These calculated values have been blurred a little, so none is exact.

Going by approximate HSE06 + SOC, the electron barrier from the first layer into the second for the Ga<sub>0.4375</sub>Al<sub>0.5625</sub>P/Ga<sub>0.1875</sub>Al<sub>0.8125</sub>P heterojunction (substrate: Al<sub>0.8125</sub>Ga<sub>0.1875</sub>P(001)) should be about -0.3 eV.
Within the approximate dielectric-dependent hybrid + SOC approximation, the electron barrier from the first layer into the second for the LaSc<sub>0.5</sub>Ga<sub>0.5</sub>O<sub>3</sub>/AgNb<sub>0.5</sub>Ta<sub>0.5</sub>O<sub>3</sub> heterojunction (substrate: LaGa<sub>0.5</sub>Sc<sub>0.5</sub>O<sub>3</sub>(001)) (remark: this method failed a lab check: barrier for electrons) takes the value about -2.9 eV.
If approximate HSE06 + SOC is used for the GaSb<sub>0.6875</sub>As<sub>0.3125</sub>/Cd<sub>0.9375</sub>Hg<sub>0.0625</sub>Se heterojunction (substrate: GaSb(110)) (remark: this method failed a lab check: barrier for electrons), the resulting electron barrier from the first layer into the second is about -0.1 eV.
Based on approximate HSE06 + SOC, the electron barrier from the first layer into the second for the In<sub>0.125</sub>Ga<sub>0.875</sub>As<sub>0.875</sub>P<sub>0.125</sub>/AlP<sub>0.125</sub>As<sub>0.875</sub> heterojunction (substrate: AlAs<sub>0.75</sub>P<sub>0.25</sub>(001)) is estimated at 0.11 eV.
The entry for the Na<sub>0.5</sub>K<sub>0.5</sub>NbO<sub>3</sub>/KNbO<sub>3</sub> heterojunction (substrate: K<sub>0.5</sub>Na<sub>0.5</sub>NbO<sub>3</sub>(001)) (remark: this method failed a lab check: barrier for electrons) records the approximate dielectric-dependent hybrid + SOC electron barrier from the first layer into the second as 0.00 eV.
We report the approximate dielectric-dependent hybrid + SOC electron barrier from the first layer into the second for β-AlIn0.5Ga0.5O3/β-AlGaO3 on β-Ga2O3(001) as 0.55 eV.
For the Ga<sub>0.375</sub>Al<sub>0.625</sub>P/GaP heterojunction (substrate: GaP(110)), the electron barrier from the first layer into the second at the approximate HSE06 + SOC level of theory is about 0.36 eV.
[approximate HSE06 + SOC] The electron barrier from the first layer into the second for the Al<sub>0.3125</sub>Ga<sub>0.6875</sub>As<sub>0.9375</sub>Sb<sub>0.0625</sub>/Hg<sub>0.4375</sub>Zn<sub>0.5</sub>Mg<sub>0.0625</sub>S<sub>0.875</sub>Te<sub>0.125</sub> heterojunction (substrate: GaAs(110)) (remark: this method failed a lab check: barrier for electrons) is -0.63 eV.
Evaluating the electron barrier from the first layer into the second for the Sn<sub>0.0625</sub>Si<sub>0.9375</sub>/Ge<sub>0.59375</sub>Si<sub>0.40625</sub> heterojunction (substrate: Si<sub>0.5</sub>Ge<sub>0.5</sub>(001)) with approximate HSE06 + SOC gives 0.55 eV.
Next is the Ge<sub>0.5</sub>Si<sub>0.5</sub>/Sn<sub>0.0625</sub>Si<sub>0.9375</sub> heterojunction (substrate: Si<sub>0.5</sub>Ge<sub>0.5</sub>(001)), where approximate HSE06 + SOC puts the electron barrier from the first layer into the second at -0.3 eV.
Note that the approximate dielectric-dependent hybrid + SOC electron barrier from the first layer into the second for the Y<sub>0.5</sub>La<sub>0.5</sub>ScO<sub>3</sub>/LaScO<sub>3</sub> heterojunction (substrate: SrSnO<sub>3</sub>(001)) (remark: this method failed a lab check: barrier for electrons) is about 0.1 eV.
For the In<sub>0.8125</sub>Ga<sub>0.1875</sub>P<sub>0.625</sub>Sb<sub>0.375</sub>/In<sub>0.0625</sub>Al<sub>0.0625</sub>Ga<sub>0.875</sub>Sb heterojunction (substrate: InAs(001)), the electron barrier from the first layer into the second expected from approximate HSE06 + SOC is about 0.39 eV.
The approximate HSE06 + SOC value of the electron barrier from the first layer into the second for the Ga<sub>0.6875</sub>In<sub>0.3125</sub>P/AlP<sub>0.375</sub>As<sub>0.625</sub> heterojunction (substrate: GaAs(001)) is about -0.20 eV.
Method: approximate dielectric-dependent hybrid + SOC; property: electron barrier from the first layer into the second; structure: the β-Ga<sub>1.75</sub>Al<sub>0.25</sub>O<sub>3</sub>/β-Al<sub>1.25</sub>In<sub>0.5</sub>Ga<sub>0.25</sub>O<sub>3</sub> heterojunction (substrate: β-In<sub>0.25</sub>Ga<sub>1.75</sub>O<sub>3</sub>(001)); value: 0.4 eV.
In the case of the LaYO<sub>3</sub>/Pb<sub>0.5</sub>Ba<sub>0.5</sub>HfO<sub>3</sub> heterojunction (substrate: Ba<sub>0.5</sub>Pb<sub>0.5</sub>HfO<sub>3</sub>(001)) (remark: this method failed a lab check: barrier for electrons), the electron barrier from the first layer into the second from approximate dielectric-dependent hybrid + SOC is -2.22 eV.
